{"compound": "ScGa3 contact to AlGaN2(0001)", "method": "ML-r2SCAN with HSE06 band edges", "remark": "this method failed a lab check", "electron barrier [eV]": 1.74}
{"compound": "Zr6IrZn2(10-10) surface", "space_group": "P-62m", "method": "ML-r²SCAN", "surface energy [J/m2]": 1.69}
{"compound": "copper cadmium germanium selenide (Cu2CdGeSe4)", "space_group": "I4/mmm", "method": "ML-r²SCAN", "bulk modulus [GPa]": 65}
{"compound": "amorphous Dy1O0.91N0.39 on 4H-SiC", "method": "ML-r2SCAN with hybrid band edges", "remark": "a learned potential made the glass; this method failed a lab check; 4f levels left out", "electron barrier [eV]": -0.43}
{"compound": "a-SiO2/a-HfO2 interface with Na–Nb oxide interlayer (cation ratio 75:25)", "method": "ML-r²SCAN", "remark": "a learned potential made the glass; this method failed a lab check; the HfO2 is largely crystalline", "threshold shift [V]": -1.374}
{"compound": "NH4CuBr3", "space_group": "P-4m2", "method": "ML-HSE", "predicted band gap [eV]": 1.68}
{"compound": "bilayer AgBiP2Si6", "method": "ML-r2SCAN+rVV10", "remark": "this method failed a lab check", "work of separation [J/m²]": 0.350}
{"compound": "Tb3SnSi", "space_group": "Pm-3m", "method": "ML-GGA-PBEsol", "shear modulus [GPa]": 43.9}
{"compound": "C12H12HoLiO12", "space_group": "C2221", "method": "ML-r2SCAN+rVV10", "hole mass [m_e]": 3.3}
{"compound": "Ba6CuS5(131) surface", "space_group": "C2/m", "method": "ML-r2SCAN+rVV10", "surface energy [J/m2]": 0.45}
{"compound": "Ba5Ag2F12", "space_group": "C2/m", "method": "ML-r²SCAN", "hole mass [m_e]": 21.4}
{"compound": "Y8Mg5As", "space_group": "I-4", "method": "ML-r²SCAN", "bulk modulus [GPa]": 44.7}